Estimated by a model fitted to DFT

Within ML-r²SCAN+rVV10, a dimolybdenum nitride (001) [I4$_{1}$/amd]/TcP$_{3}$ (100) [Pnma] junction (remark: this method failed a lab check: work of separation) is found to have an ideal work of separation of 2.72 J/m^2.

P-3m1 MgCl2(0001) on R-3m RbSmSe2(10-14) was studied in ML-r²SCAN+rVV10, where its ideal work of separation equals 0.22 J/m^2.

a ScNi$_{2}$ (111) [Fd$\bar{3}$m]/molybdenum dioxide (101) [P4$_{2}$/mnm] junction was studied in ML-r²SCAN+rVV10, where its ideal work of separation equals 3.57 J/m^2.

an indium bismuthide (102) [P4/nmm]/copper germanium telluride (121) [Imm2] junction was studied in ML-r²SCAN+rVV10, where its ideal work of separation equals 0.61 J/m^2.

Within ML-r²SCAN+rVV10, aluminum phosphate (10$\bar{1}$2) with a rhodium (001) overlayer (remark: this method failed a lab check: a work of adhesion's change between two substrates) is found to have an ideal work of separation of 0.98 J/m^2.

Within ML-r²SCAN+rVV10, a dimolybdenum boride (211) [I4/mcm]/potassium hydride (100) [Fm$\bar{3}$m] junction (remark: this method failed a lab check: work of separation) is found to have an ideal work of separation of 1.19 J/m^2.

Pbcn Mo2C(101) on Pm-3m NbO(110) was studied in ML-r²SCAN+rVV10, where its ideal work of separation equals 3.74 J/m^2.

Within ML-r²SCAN+rVV10, a FeNi$_{3}$ (100) [Pm$\bar{3}$m]/barium hexafluorostannate (10$\bar{1}$0) [R$\bar{3}$] junction (remark: this method failed a lab check: work of separation) is found to have an ideal work of separation of 0.55 J/m^2.

P6222 NbSi2(10-10) on Immm Nb3B4(001) was studied in ML-r²SCAN+rVV10, where its ideal work of separation equals 4.14 J/m^2.

a tantalum diboride (10$\bar{1}$2) [P6/mmm]/scandium monoselenide (100) [Fm$\bar{3}$m] junction was studied in ML-r²SCAN+rVV10, where its ideal work of separation equals 2.04 J/m^2.

Within ML-r²SCAN+rVV10, a zirconium dihydride (101) [I4/mmm]/arsenic trisulfide (010) [P2$_{1}$/c] junction (remark: this method failed a lab check: work of separation) is found to have an ideal work of separation of 1.07 J/m^2.

Y(0001) on Pd2Si(0001) (Fe2P structure) was studied in ML-r²SCAN+rVV10 (remark: this method has passed no lab check, and failed one on pairs that react), where its ideal work of separation equals 3.52 J/m^2.

Within ML-r²SCAN+rVV10, I41/amd Sn(100) on P42/mnm SnO2(101) (remark: this method failed a lab check: work of separation) is found to have an ideal work of separation of 1.26 J/m^2.

Within ML-r²SCAN+rVV10, Pnma PdGe(011) on P4/mmm FePt(101) is found to have an ideal work of separation of 2.51 J/m^2.

Within ML-r²SCAN+rVV10, P42/mnm GeO2(100) on Fm-3m Tl2PtCl6(111) is found to have an ideal work of separation of 0.24 J/m^2.

Within ML-r²SCAN+rVV10, a copper aluminum oxide (10$\bar{1}$0) [P6$_{3}$/mmc]/magnesium germanium arsenide (110) [I$\bar{4}$2d] junction is found to have an ideal work of separation of 0.61 J/m^2.

yttrium monosilicide (010) with a hafnium (0001) overlayer was studied in ML-r²SCAN+rVV10 (remark: this method has passed no lab check, and failed one on pairs that react), where its ideal work of separation equals 2.34 J/m^2.

a ditantalum silicide (101) [I4/mcm]/TaMoN (001) [P4/nmm] junction was studied in ML-r²SCAN+rVV10, where its ideal work of separation equals 2.82 J/m^2.

a cesium hexachloroplatinate (111) [Fm$\bar{3}$m]/chromium germanium telluride (0001) [R$\bar{3}$] junction was studied in ML-r²SCAN+rVV10, where its ideal work of separation equals 0.23 J/m^2.

a nickel ditelluride (0001) [P$\bar{3}$m1]/PtSn$_{2}$ (111) [Fm$\bar{3}$m] junction was studied in ML-r²SCAN+rVV10, where its ideal work of separation equals 0.7 J/m^2.

Within ML-r²SCAN+rVV10, a vanadium dihydride (111) [Fm$\bar{3}$m]/BaMoO$_{3}$ (111) [Pm$\bar{3}$m] junction is found to have an ideal work of separation of 2.83 J/m^2.

Within ML-r²SCAN+rVV10, a nickel nitride (10$\bar{1}$1) [P6$_{3}$22]/calcium magnesium nitride (0001) [P$\bar{3}$m1] junction (remark: this method failed a lab check: work of separation) is found to have an ideal work of separation of 2.35 J/m^2.

Fm-3m Al(100) on P-421m BaTe3(001) was studied in ML-r²SCAN+rVV10 (remark: this method failed a lab check: work of separation), where its ideal work of separation equals 0.99 J/m^2.

Fd-3m YRh2(100) on Pm-3n V3Si(100) was studied in ML-r²SCAN+rVV10, where its ideal work of separation equals 4.51 J/m^2.

a hafnium digermanide (010) [Cmcm]/Gd$_{2}$BiO$_{2}$ (103) [I4/mmm] junction was studied in ML-r²SCAN+rVV10, where its ideal work of separation equals 1.68 J/m^2.

a cobalt (100) [Fm$\bar{3}$m]/titanium disilicide (001) [Cmcm] junction was studied in ML-r²SCAN+rVV10, where its ideal work of separation equals 4.17 J/m^2.

Within ML-r²SCAN+rVV10, Fm-3m Al(110) on P4/mbm Nb3B2(110) is found to have an ideal work of separation of 3.82 J/m^2.

Within ML-r²SCAN+rVV10, AgMg(110) on C(001) (diamond structure) (remark: this method failed its lab check) is found to have an ideal work of separation of 1.96 J/m^2.

Within ML-r²SCAN+rVV10, a Nb$_{3}$Si$_{2}$ (100) [P4/mbm]/tungsten (110) [Pm$\bar{3}$n] junction is found to have an ideal work of separation of 4.54 J/m^2.

Within ML-r²SCAN+rVV10, Im-3m Mo(110) on Pnma TiSi(210) is found to have an ideal work of separation of 4.06 J/m^2.

Within ML-r²SCAN+rVV10, Ce(001) on Ta-ended TaN(10−11) (tungsten carbide structure) (remark: this method has passed no lab check, and failed one on pairs that react) is found to have an ideal work of separation of 3.16 J/m^2.

P63/mmc NbSe2(0001) on I41/amd TaBO4(110) was studied in ML-r²SCAN+rVV10 (remark: this method failed a lab check: work of separation), where its ideal work of separation equals 0.25 J/m^2.